compound; symmetry; method; plasma frequency [eV]
Ti3VC4; Cmmm; ML-DFT (r2SCAN); 4.56